Machine-learning estimates.

ML-r2SCAN meta-GGA run on AsGe2Mg2P3 (space group No. 5), evaluated at temperature T = 300 K finished: κL = 17 W/(m K)
ML-r2SCAN meta-GGA run on Ba7Ti2Nb4O21 (space group R-3m), at 300 K finished: κL = 3.0 W/(m K)
ML-r2SCAN+U run on Bi3F20In3K2Sc2 (space group No. 14), evaluated at temperature T = 300 K finished: κL = 0.6 W/(m K)
ML-r2SCAN meta-GGA run on Fe2O2Ra2Se3 (space group No. 12), evaluated at temperature T = 300 K finished: κL = 1.8 W/(m K)